Values estimated by a neural network for materials that may not exist (not simulated directly)

We ran ML-r²SCAN on a-Al2O3 covered by crystalline Ga3ScN4 (remark: a learned potential made the glass; this method failed a lab check) and found that its eWF is 4.01 eV.
We ran ML-r²SCAN on ZrSi on amorphous SiO2 (remark: a learned potential made the glass; this method failed a lab check) and found that its eWF is 3.78 eV.
When Tl on amorphous HfSiO4 is calculated with ML-r²SCAN (remark: a learned potential made the glass; this method failed a lab check), the eWF is 3.98 eV.
We ran ML-r²SCAN on crystalline V3ZrC4 on amorphous HfO2 (remark: a learned potential made the glass; this method failed a lab check) and found that its eWF is 4.37 eV.
We ran ML-r²SCAN on a-HfO2 covered by BiTi (remark: a learned potential made the glass; this method failed a lab check) and found that its eWF is 3.72 eV.
We ran ML-r²SCAN on a-HfSiO4 covered by crystalline Hf3BiC4 (remark: a learned potential made the glass; this method failed a lab check) and found that its eWF is 4.36 eV.
When a-HfO2 covered by Sc3Ti is calculated with ML-r²SCAN (remark: a learned potential made the glass; this method failed a lab check), the eWF is 3.37 eV.
We ran ML-r²SCAN on a-Al2O3 covered by Zr3Pt, with 4.5 O/nm² at the interface (remark: a learned potential made the glass; this method failed a lab check) and found that its eWF is 3.66 eV.
When a-Al2O3 covered by largely disordered La is calculated with ML-r²SCAN (remark: a learned potential made the glass; this method failed a lab check), the eWF is 3.36 eV.
We ran ML-r²SCAN on a-ZrO2 covered by crystalline FeC (remark: a learned potential made the glass; this method failed a lab check) and found that its eWF is 4.32 eV.
When largely disordered AuTi on amorphous HfO2 is calculated with ML-r²SCAN (remark: a learned potential made the glass; this method failed a lab check), the eWF is 3.82 eV.
When crystalline HfAlN2 on amorphous Al2O3 is calculated with ML-r²SCAN (remark: a learned potential made the glass; this method failed a lab check), the eWF is 3.44 eV.
When a-ZrO2 covered by crystalline Mo3ScN4 is calculated with ML-r²SCAN (remark: a learned potential made the glass; this method failed a lab check), the eWF is 3.72 eV.
When a-Al2O3 covered by largely disordered AlPd is calculated with ML-r²SCAN (remark: a learned potential made the glass; this method failed a lab check), the eWF is 4.13 eV.
When a-SiO2 covered by AgCd is calculated with ML-r²SCAN (remark: a learned potential made the glass; this method failed a lab check), the eWF is 3.88 eV.
We ran ML-r²SCAN on a-Al2O3 covered by Pb3Ba, with 7 O/nm² at the interface (remark: a learned potential made the glass; this method failed a lab check) and found that its eWF is 4.39 eV.
We ran ML-r²SCAN on a-SiO2 covered by AgSb (remark: a learned potential made the glass; this method failed a lab check) and found that its eWF is 4.21 eV.
When a-ZrO2 covered by crystalline Zr3TaN4, with 4.5 O/nm² at the interface is calculated with ML-r²SCAN (remark: a learned potential made the glass; this method failed a lab check), the eWF is 3.90 eV.
When a-Al2O3 covered by crystalline Y3HfN4, with 4.5 O/nm² at the interface is calculated with ML-r²SCAN (remark: a learned potential made the glass; this method failed a lab check), the eWF is 4.05 eV.
When a-Al2O3 covered by MgAl is calculated with ML-r²SCAN (remark: a learned potential made the glass; this method failed a lab check), the eWF is 3.44 eV.
When a-Al2O3 covered by CaIr is calculated with ML-r²SCAN (remark: a learned potential made the glass; this method failed a lab check), the eWF is 3.32 eV.
We ran ML-r²SCAN on a-ZrO2 covered by largely disordered AlHf, with 2 O/nm² at the interface (remark: a learned potential made the glass; this method failed a lab check) and found that its eWF is 3.61 eV.
When a-ZrO2 covered by Ga3W is calculated with ML-r²SCAN (remark: a learned potential made the glass; this method failed a lab check), the eWF is 3.97 eV.
We ran ML-r²SCAN on crystalline HfMoC2 on amorphous SiO2 (remark: a learned potential made the glass; this method failed a lab check) and found that its eWF is 3.94 eV.
When a-ZrO2 covered by crystalline MoW is calculated with ML-r²SCAN (remark: a learned potential made the glass; this method failed a lab check), the eWF is 3.98 eV.
When a-Al2O3 covered by Ir3Nb is calculated with ML-r²SCAN (remark: a learned potential made the glass; this method failed a lab check), the eWF is 4.64 eV.
We ran ML-r²SCAN on crystalline V3Hf on amorphous Al2O3 (remark: a learned potential made the glass; this method failed a lab check) and found that its eWF is 3.57 eV.
We ran ML-r²SCAN on crystalline WAlN2 on amorphous HfO2 (remark: a learned potential made the glass; this method failed a lab check) and found that its eWF is 4.01 eV.
When a-ZrO2 covered by largely disordered BeW, with 7 O/nm² at the interface is calculated with ML-r²SCAN (remark: a learned potential made the glass; this method failed a lab check), the eWF is 4.20 eV.
When a-Al2O3 covered by crystalline IrNi is calculated with ML-r²SCAN (remark: a learned potential made the glass; this method failed a lab check), the eWF is 5.13 eV.
When a-Al2O3 covered by Pd3Ru is calculated with ML-r²SCAN (remark: a learned potential made the glass; this method failed a lab check), the eWF is 4.89 eV.
When a-SiO2 covered by Tl3Al is calculated with ML-r²SCAN (remark: a learned potential made the glass; this method failed a lab check), the eWF is 3.72 eV.